# Output of a DFT surrogate for materials that may not exist

We ran ML-DFT (r2SCAN) on Cs₂OsO₃ [No. 194] and found that its largest sphere-integrated spin magnetic moment is 0.65 Bohr magnetons.
When LiIn₂Co₂F₁₁ [No. 12] is calculated with ML-r2SCAN+U, the largest sphere-integrated spin magnetic moment is 2.62 Bohr magnetons.
We ran ML-DFT (r2SCAN) on Ca2RuCo2 [C2/m] and found that its largest sphere-integrated spin magnetic moment is 1.65 Bohr magnetons.
When ScYV [No. 186] is calculated with ML-DFT (r2SCAN), the largest sphere-integrated spin magnetic moment is 2.01 Bohr magnetons.
We ran ML-DFT (r2SCAN) on Sc₆Co₂Mn [No. 71] and found that its largest sphere-integrated spin magnetic moment is 3.48 Bohr magnetons.
We ran ML-DFT (r2SCAN) on La₅NbNi₂ [No. 55] and found that its largest sphere-integrated spin magnetic moment is 0.36 Bohr magnetons.
We ran ML-r2SCAN+U on Cu₃S₂(SeS₄) [No. 87] and found that its largest sphere-integrated spin magnetic moment is 0.38 Bohr magnetons.
When Hf₂Mn₃Al [No. 194] is calculated with ML-DFT (r2SCAN), the largest sphere-integrated spin magnetic moment is 3.21 Bohr magnetons.
When C₂Co [No. 12] is calculated with ML-r2SCAN+rVV10, the largest sphere-integrated spin magnetic moment is 0.80 Bohr magnetons.
We ran ML-DFT (r2SCAN) on La₄Ru₂Zn [No. 166] and found that its largest sphere-integrated spin magnetic moment is 0.19 Bohr magnetons.
We ran ML-r2SCAN+rVV10 on VSb₂Se₆ [No. 146] and found that its largest sphere-integrated spin magnetic moment is 1.44 Bohr magnetons.
When Zr₄Al₁₀Ga₃Co₅ [No. 12] is calculated with ML-DFT (r2SCAN), the largest sphere-integrated spin magnetic moment is 0.64 Bohr magnetons.
When VRu₄Ge₂ [No. 166] is calculated with ML-DFT (r2SCAN), the largest sphere-integrated spin magnetic moment is 0.70 Bohr magnetons.
We ran ML-DFT (r2SCAN) on La₂MnPt₆B [No. 166] and found that its largest sphere-integrated spin magnetic moment is 3.94 Bohr magnetons.
When U₂TeO₆F₆ [No. 166] is calculated with ML-r2SCAN+rVV10, the largest sphere-integrated spin magnetic moment is 0.90 Bohr magnetons.
We ran ML-DFT (r2SCAN) on Co₃AgSn₂ [No. 191] and found that its largest sphere-integrated spin magnetic moment is 1.54 Bohr magnetons.
When Y₂PtIr₄Ge₃ [No. 115] is calculated with ML-DFT (r2SCAN), the largest sphere-integrated spin magnetic moment is 0.31 Bohr magnetons.
We ran ML-r2SCAN+U on SnNiF5 [P21/c] and found that its largest sphere-integrated spin magnetic moment is 1.74 Bohr magnetons.
When Ca2WIrO6 [P-1] is calculated with ML-r2SCAN+U, the largest sphere-integrated spin magnetic moment is 0.53 Bohr magnetons.
We ran ML-DFT (r2SCAN) on YFeIr11 [C2/m] and found that its largest sphere-integrated spin magnetic moment is 3.19 Bohr magnetons.
When Co₂HfSnO₆ [No. 7] is calculated with ML-r2SCAN+U, the largest sphere-integrated spin magnetic moment is 2.60 Bohr magnetons.
We ran ML-DFT (r2SCAN) on Ca₄Ag₃GeIr₂Ru₂ [No. 4] and found that its largest sphere-integrated spin magnetic moment is 0.48 Bohr magnetons.
When WMnSi [No. 189] is calculated with ML-DFT (r2SCAN), the largest sphere-integrated spin magnetic moment is 2.66 Bohr magnetons.
When Sr₃CdRu₂O₉ [No. 14] is calculated with ML-DFT (r2SCAN), the largest sphere-integrated spin magnetic moment is 1.49 Bohr magnetons.
We ran ML-DFT (r2SCAN) on VMoMnFeSc [R3m] and found that its largest sphere-integrated spin magnetic moment is 2.74 Bohr magnetons.
When La2Ni8Te7O19 [R3] is calculated with ML-r2SCAN+U, the largest sphere-integrated spin magnetic moment is 1.65 Bohr magnetons.
We ran ML-r2SCAN+rVV10 on LiPtFeTe3 [P21/m] and found that its largest sphere-integrated spin magnetic moment is 3.30 Bohr magnetons.
When Cr₆InFeH₃N₆ [No. 25] is calculated with ML-DFT (r2SCAN), the largest sphere-integrated spin magnetic moment is 2.60 Bohr magnetons.
When Ag₆CoCu₅ [No. 12] is calculated with ML-DFT (r2SCAN), the largest sphere-integrated spin magnetic moment is 2.11 Bohr magnetons.
We ran ML-DFT (r2SCAN) on YCr₄C₄ [No. 87] and found that its largest sphere-integrated spin magnetic moment is 1.07 Bohr magnetons.
We ran ML-DFT (r2SCAN) on CuCdScSe₃ [No. 11] and found that its largest sphere-integrated spin magnetic moment is 0.49 Bohr magnetons.
When FeNiBiPt₈ [No. 186] is calculated with ML-DFT (r2SCAN), the largest sphere-integrated spin magnetic moment is 3.58 Bohr magnetons.